formula & method & remark & conduction-edge offset (insulator relative to the semiconductor) [eV] \\
\hline
amorphous Ga0.5Si0.5O1.07N0.46/single-layer WSe2 gate stack & ML-r²SCAN with hybrid band edges & a learned potential made the glass; this method failed a lab check & 0.4 \\
amorphous Ga0.8Ho0.2O1.5/GaN gate stack & ML-r²SCAN with hybrid band edges & a learned potential made the glass; this method failed a lab check; 4f levels left out & 0.6 \\
amorphous Nb2Ti2O9/single-layer MoS2 gate stack & ML-r²SCAN with hybrid band edges & a learned potential made the glass; this method failed a lab check & 0.4 \\
amorphous Y0.7Pr0.3O0.91N0.39/GaN gate stack & ML-r²SCAN with hybrid band edges & a learned potential made the glass; this method failed a lab check; 4f levels left out & 0.7 \\
amorphous Y0.8Sn0.2S1.6/GaN gate stack & ML-r²SCAN with hybrid band edges & a learned potential made the glass; this method failed a lab check & 0.7 \\
amorphous Si0.8Sr0.2O1.1N0.47/GaN gate stack & ML-r²SCAN with hybrid band edges & a learned potential made the glass; this method failed a lab check & 2.9 \\
amorphous Hf0.7Ti0.3O1.71N0.19 on 4H-SiC & ML-r²SCAN with hybrid band edges & a learned potential made the glass; this method failed a lab check & 0.0 \\
amorphous La0.8Hf0.2O1.6 on GaN & ML-r²SCAN with hybrid band edges & a learned potential made the glass; this method failed a lab check & 1.8 \\
amorphous Ti0.8Ga0.2O1.9/GaN gate stack & ML-r²SCAN with hybrid band edges & a learned potential made the glass; this method failed a lab check & 0.8 \\
amorphous Al0.5Y0.5O1.09N0.27/single-layer MoTe2 gate stack & ML-r²SCAN with hybrid band edges & a learned potential made the glass; this method failed a lab check & 2.3 \\
amorphous B2O3 on monolayer MoS2 & ML-r²SCAN with hybrid band edges & a learned potential made the glass; this method failed a lab check & 3.8 \\
amorphous Ge0.8Si0.2O1.22N0.52/GaN gate stack & ML-r²SCAN with hybrid band edges & a learned potential made the glass; this method failed a lab check & 1.1 \\
amorphous N0.8Zr0.2O2.4/SiGe3 gate stack & ML-r²SCAN with hybrid band edges & a learned potential made the glass; this method failed a lab check & 2.1 \\
amorphous Ga0.6Si0.4O1.7/single-layer WSe2 gate stack & ML-r²SCAN with hybrid band edges & a learned potential made the glass; this method failed a lab check & 0.1 \\
amorphous Si0.9Sr0.1O1.9/4H-SiC gate stack & ML-r²SCAN with hybrid band edges & a learned potential made the glass; this method failed a lab check & 2.7 \\
amorphous P0.7Al0.3O2.2 on 4H-SiC & ML-r²SCAN with hybrid band edges & a learned potential made the glass; this method failed a lab check & 3.8 \\